Formula  Functional  Remark  Result
interface of Al0.5625Ga0.4375As0.3125P0.6875 with In0.5Al0.375Ga0.125P (substrate: GaAs(001))  ML-HSE06 with spin–orbit coupling  this method failed a lab check  Ec(In0.5Al0.375Ga0.125P) - Ec(Al0.5625Ga0.4375As0.3125P0.6875) 0.2 eV
interface of Ga0.4375In0.5625As with Zn0.375Mg0.625Se0.875Te0.125 (substrate: MgS0.625Se0.375(110))  ML-HSE06 with spin–orbit coupling  this method failed a lab check  Ec(Zn0.375Mg0.625Se0.875Te0.125) - Ec(In0.5625Ga0.4375As) 0.8 eV
In0.125Al0.875Sb/In0.0625Ga0.9375As0.25Sb0.75 on GaSb(001)  ML-HSE06 with spin–orbit coupling  this method failed a lab check  Ec(In0.0625Ga0.9375As0.25Sb0.75) - Ec(In0.125Al0.875Sb) -0.8 eV
interface of AlSb with AlSb0.5625As0.4375 (substrate: InAs(001))  ML-HSE06 with spin–orbit coupling  this method failed a lab check  Ec(AlAs0.4375Sb0.5625) - Ec(AlSb) -0.3 eV
interface of Ge0.125Si0.875 with Ge0.21875Si0.78125 (substrate: Si0.75Ge0.25(001))  ML-HSE06 with spin–orbit coupling  this method failed a lab check  Ec(Si0.78125Ge0.21875) - Ec(Si0.875Ge0.125) 0.1 eV
Al0.625Ga0.375As/In0.1875Ga0.8125As on In0.1875Ga0.8125As(001)  ML-HSE06 with spin–orbit coupling  this method failed a lab check  Ec(In0.1875Ga0.8125As) - Ec(Al0.625Ga0.375As) -0.6 eV
interface of Zn0.6875Mg0.3125O with Ga0.9375In0.0625N (substrate: GaN(10−10))  ML-HSE06 with spin–orbit coupling  this method failed a lab check  Ec(In0.0625Ga0.9375N) - Ec(Mg0.3125Zn0.6875O) -0.2 eV
interface of Ga0.125In0.875As with Al0.75In0.25As (substrate: GaAs(110))  ML-HSE06 with spin–orbit coupling  this method failed a lab check  Ec(In0.25Al0.75As) - Ec(In0.875Ga0.125As) 0.7 eV
GaAs0.6875Sb0.3125/Al0.5625Ga0.4375As0.625P0.375 on GaAs(110)  ML-HSE06 with spin–orbit coupling  this method failed a lab check  Ec(Al0.5625Ga0.4375As0.625P0.375) - Ec(GaAs0.6875Sb0.3125) 0.1 eV
Hg0.1875Mg0.8125S/AlP0.625Sb0.375 on GaAs(001)  ML-HSE06 with spin–orbit coupling  this method failed a lab check  Ec(AlP0.625Sb0.375) - Ec(Hg0.1875Mg0.8125S) 0.2 eV
interface of In0.1875Al0.8125As0.625Sb0.375 with AlSb (substrate: InP(001))  ML-HSE06 with spin–orbit coupling  this method failed a lab check  Ec(AlSb) - Ec(In0.1875Al0.8125As0.625Sb0.375) -0.1 eV
interface of GaSb0.625P0.375 with In0.1875Al0.8125As0.125P0.875 (substrate: InP(001))  ML-HSE06 with spin–orbit coupling  this method failed a lab check  Ec(In0.1875Al0.8125As0.125P0.875) - Ec(GaP0.375Sb0.625) -0.3 eV
interface of GaAs with Hg0.3125Zn0.0625Cd0.625S (substrate: InP(001))  ML-HSE06 with spin–orbit coupling  this method failed a lab check  Ec(Hg0.3125Zn0.0625Cd0.625S) - Ec(GaAs) -0.5 eV
interface of GaP with MgTe0.1875Se0.8125 (substrate: InP(110))  ML-HSE06 with spin–orbit coupling  this method failed a lab check  Ec(MgSe0.8125Te0.1875) - Ec(GaP) 0.8 eV
interface of Ga0.5625Al0.4375Sb with Ga0.6875In0.3125Sb (substrate: InP(110))  ML-HSE06 with spin–orbit coupling  this method failed a lab check  Ec(In0.3125Ga0.6875Sb) - Ec(Al0.4375Ga0.5625Sb) -0.2 eV
interface of In0.0625Al0.75Ga0.1875Sb with In0.6875Ga0.3125As0.4375Sb0.5625 (substrate: InP0.5Sb0.5(110))  ML-HSE06 with spin–orbit coupling  this method failed a lab check  Ec(In0.6875Ga0.3125As0.4375Sb0.5625) - Ec(In0.0625Al0.75Ga0.1875Sb) -1.1 eV